Be₂ZnO₃ (space group Fdd2, No. 43) / ML-r2SCAN / modulus of rigidity (G) 105 GPa
Mg₃Th₄Sr₃Ge₇ (space group I4/mcm, No. 140) / ML-r2SCAN / modulus of rigidity (G) 40.5 GPa
Fe₆La₉C₁₄ (space group C2/m, No. 12) / ML-r2SCAN / modulus of rigidity (G) 46.8 GPa
Ag₆PdY₂ (space group C2/m, No. 12) / ML-r2SCAN / modulus of rigidity (G) 27.8 GPa
ScRhIn2 (space group I4/mmm) / ML-r2SCAN / modulus of rigidity (G) 38.8 GPa
Y3RhSn3 (space group C2/m) / ML-r2SCAN / modulus of rigidity (G) 41.4 GPa
Nd₅AgS₈ (space group I-4, No. 82) / ML-r2SCAN+rVV10 / modulus of rigidity (G) 32.7 GPa
V₂CdS₆ (space group P2/c, No. 13) / ML-r2SCAN+rVV10 / modulus of rigidity (G) 19.8 GPa
Cs5SnP3 (space group C2/m) / ML-r2SCAN / modulus of rigidity (G) 7.3 GPa
C₂₆H₃₄Ag₂N₁₀O₆ (space group P-1, No. 2) / ML-r2SCAN+rVV10 / modulus of rigidity (G) 6.2 GPa
BiW₆Nb₄Ta₁₄Se₃ (space group P4mm, No. 99) / ML-PBEsol / modulus of rigidity (G) 57 GPa
MoSrF₇ (space group P2₁, No. 4) / ML-r2SCAN+U / modulus of rigidity (G) 20.3 GPa
BiAgOS (space group Cc, No. 9) / ML-r2SCAN / modulus of rigidity (G) 19.9 GPa
Ag₉Mg₃Y₂ (space group I2₁3, No. 199) / ML-r2SCAN / modulus of rigidity (G) 24.1 GPa
RhNiSr₂Ba₆ (space group Fm-3m, No. 225) / ML-r2SCAN / modulus of rigidity (G) 8.6 GPa
samarium chromate(V) (space group I4₁22, No. 98) / ML-r2SCAN+U / modulus of rigidity (G) 45.2 GPa
Rb2LiSb (space group Cmcm) / ML-r2SCAN+rVV10 / modulus of rigidity (G) 7.1 GPa
minrecordite CaZnC₂O₆ / ML-r2SCAN+rVV10 / modulus of rigidity (G) 43.2 GPa
Co₃Cu₂Ge (space group Cmmm, No. 65) / ML-r2SCAN / modulus of rigidity (G) 70 GPa
AgPt₂Pd₉ (space group P4/mmm, No. 123) / ML-r2SCAN / modulus of rigidity (G) 56 GPa
Be₂CdTe₃ (space group I-4m2, No. 119) / ML-r2SCAN / modulus of rigidity (G) 27.8 GPa
MoBiBeO₄ (space group Pnma, No. 62) / ML-r2SCAN+U / modulus of rigidity (G) 60 GPa
Ag₇Ga₁₀In₄Al₇Sr (space group Fmm2, No. 42) / ML-PBEsol / modulus of rigidity (G) 22.1 GPa
Sc3ZrO6 (space group P21/m) / ML-r2SCAN / modulus of rigidity (G) 98 GPa